The following values are all machine-learning estimates of the named functional's results, rather than calculations or measurements. Some random noise has been added.

The value we adopt for the estimated HSE06 binding energy (separated minus paired, all defects neutral) of the nearest-neighbour configuration of the Li-on-Ge substitution and the Pt-on-Ge substitution in SiGe, ordered as zinc blende (the real alloy is random) is about 0.6 eV.
Within the estimated HSE06 approximation, the binding energy (separated minus paired, all defects neutral) for Fe substituting for Si and an interstitial Pd atom in adjacent positions in the silicon lattice takes the value about 1.8 eV.
Q: What is the estimated r2SCAN segregation energy (best interface site versus semiconductor bulk, negative values favour pile-up) for an interface between amorphous Al0.6Hf0.4O1.7 and SiGe(001) containing the Co_i defect (remark: an idealized interface; a learned potential made the glass)? A: -0.55 eV.
The estimated HSE06 number for the interstitial trapping energy of a vacancy with four In on neighbouring lattice sites in germanium after capturing an interstitial Ta atom (remark: all defects neutral) is 1.95 eV.
Here the pair stabilization energy (energy saved by combining two neutral defects into a neutral complex) for a pair of adjacent defects in rhombohedral LaAlO3 comprising the Ag_i defect and Li at a site normally held by Al is given by estimated HSE06 as 4.9 eV.
For the Pt(001)/BiOCl(001) (matlockite structure) interface after the addition of Cl impurities at 2.6e14 cm⁻² (remark: not checked against measurements), the estimated r2SCAN relaxed work of separation is 0.0 J/m2.
The relaxed work of separation for the interface between Cu(111) and NiSi(011) (MnP structure) containing 12.1 atoms/nm² of Mg (remark: not checked against measurements), according to estimated r2SCAN, is 2.1 J/m2.
The impurity-modified work of separation for Tl(0001) bonded to sinoite-type Si2N2O(110) with 9.9 atoms of N per square nanometre in between (remark: not checked against measurements), according to estimated r2SCAN, is 0.3 J/m2.
